Machine-learning estimates, not calculations

Crystal	Theory	Remark	Ideal work of separation [J m-2]
Pnma BaBr2(001) on R-3 La4Ti3O12(0001)	estimated r²SCAN+rVV10	-	0.59
film of LaSn3(111) (Pm-3m) on Mo(111) (Im-3m)	estimated r²SCAN+rVV10	-	2.82
P-3m1 MgO2H2(0001) on R-3m Sr3V2O8(0001)	estimated r²SCAN+rVV10	-	0.97
film of Ti6O(10-10) (P-31c) on Hf2Ge(112) (I4/mcm)	estimated r²SCAN+rVV10	-	4.22
film of LaPb3(100) (Pm-3m) on Mg(0001) (P63/mmc)	estimated r²SCAN+rVV10	-	1.2
Pm-3m CoAl(110) on Pnma ZrGe(001)	estimated r²SCAN+rVV10	-	2.65
film of RuSi(110) (P213) on MnO(100) (Fm-3m)	estimated r²SCAN+rVV10	-	1.57
film of MnIr(110) (P4/mmm) on PbTiO3(110) (Pm-3m)	estimated r²SCAN+rVV10	this method failed a lab check: work of separation	1.96